ML estimates for possibly hypothetical materials (not simulated directly):

amorphous Si79Cu21 oxynitride with 45% N by ML-r2SCAN with HSE06's shift (remark: a learned potential made the glass; this method failed a lab check) → estimated Tauc gap 4.07 eV
thallium in ruthenium at 500 K by ML-r²SCAN → grain boundary segregation free energy -0.98 eV
Sc2FeO [P63/mmc] by ML-r2SCAN+rVV10 → incompressibility 114 GPa
(111) Ir3La4 surface [I-43d] by ML-r²SCAN → work function Φ 2.56 eV
Cs2Te3 [Cmc2_1], H interstitial defect by ML-r2SCAN+rVV10 with HSE06 band edges (remark: further charges may be stable) → (+1/0) defect level above the top of the valence band 0.73 eV
DyAlBr6 [P312] by ML-r2SCAN+rVV10 (remark: without LO-TO splitting) → top zone-centre optical mode 343 cm^-1
NOSi4Ta2 [R-3m] by ML-r²SCAN → estimated electronic band gap 0.00 eV
Ca2AuSb [Fm-3m], Se on Sb's site by ML-HSE06 (remark: further charges may be stable) → (+1/0) defect level above the top of the valence band 0.30 eV